Ti2BiO (space group Cmcm) / ML-DFT (r2SCAN) / spectral reflectance R(λ) at 650 nm: 50.7 %
Y₂Zn₂Sn (space group P4/mbm) / ML-DFT (r2SCAN) / spectral reflectance R(λ) at 650 nm: 55.2 %
Sr₂Mg₃Co₆Ag₂Ge₇ (space group P6₃/mmc) / ML-DFT (r2SCAN) / spectral reflectance R(λ) at 650 nm: 50.5 %
Hf4As3P (space group P-3m1) / ML-DFT (r2SCAN) / spectral reflectance R(λ) at 650 nm: 54.4 %
Ba2Mg3In4Ga (space group P-4m2) / ML-DFT (r2SCAN) / spectral reflectance R(λ) at 650 nm: 55.4 %
LaMoIr₆ (space group Cmcm) / ML-DFT (r2SCAN) / spectral reflectance R(λ) at 650 nm: 64.2 %
Ti₄Sb₂GaC (space group P3̄m1) / ML-DFT (r2SCAN) / spectral reflectance R(λ) at 650 nm: 51.6 %
HfSc2Ti2PtAu2 (space group P42/nnm) / ML-DFT (r2SCAN) / spectral reflectance R(λ) at 650 nm: 58.5 %
Zr₂Si₄Ir₃Pt (space group P4/mmm) / ML-DFT (r2SCAN) / spectral reflectance R(λ) at 650 nm: 49.6 %
LaAl2 (space group P63/mmc) / ML-DFT (r2SCAN) / spectral reflectance R(λ) at 650 nm: 61.5 %
W₂SnSi₂B₅ (space group Imm2) / ML-DFT (r2SCAN) / spectral reflectance R(λ) at 650 nm: 47.7 %
BaRuGa₅ (space group P4/mmm) / ML-DFT (r2SCAN) / spectral reflectance R(λ) at 650 nm: 58.4 %
TiCr12Sn3 (space group P4/mmm) / ML-DFT (r2SCAN) / spectral reflectance R(λ) at 650 nm: 49.9 %
Ca6NiAg2 (space group P21/c) / ML-DFT (r2SCAN) / spectral reflectance R(λ) at 650 nm: 71.1 %
Ba4NiPd (space group C2/c) / ML-r²SCAN+rVV10 / spectral reflectance R(λ) at 650 nm: 47.5 %
BaPt₂Ir₃ (space group P6/mmm) / ML-DFT (r2SCAN) / spectral reflectance R(λ) at 650 nm: 68.2 %